Surrogate-model predictions for known or invented materials (not simulated directly):

We ran ML-r2SCAN on crystalline W3ZrC4 on a hafnium oxide substrate (remark: a learned potential made the glass; this method failed a lab check) and found that its effective gate work function φm,eff is 4.1 eV. We ran ML-HSE06 on Ca3SbAs [C2] and found that its estimated electronic band gap is 1.6 eV. We ran ML-r2SCAN on a-GaTiOx (Ga:Ti = 86:14) (remark: a learned potential made the glass) and found that its energy of formation per atom is -2.4 eV per atom. We ran ML-r2SCAN on an YSn3 contact on Ga2AsSb (110) and found that its interfacial energy per unit area (γ_int) is 0.1 J/m2. When LuPd2 [P6/mmm] is calculated with ML-r2SCAN, the electrical resistivity at 300 K is 12 μΩ-cm. When the Ca_i defect in CaNd2O4 [Pnma, #62] (in the growth that favours it most) is calculated with ML-r²SCAN with HSE06 band edges (remark: further charges may be stable), the formation energy with the Fermi level at midgap is 0.3 eV. We ran an ML model of a dielectric-dependent hybrid with spin–orbit coupling on the potassium tantalate/Ca0.5Pb0.5Sn0.5Ti0.5O3 heterojunction, strained to SrTiO3 (001) (remark: this method failed a lab check) and found that its CBO (Ca0.5Pb0.5Sn0.5Ti0.5O3 relative to KTaO3) is 0.9 eV. When ScAlIr6 [Pm-3m, #221] is calculated with ML-r²SCAN, quasi-harmonic to first order, the mean linear thermal expansion coefficient at 300 K from r2SCAN is 8 ppm/K.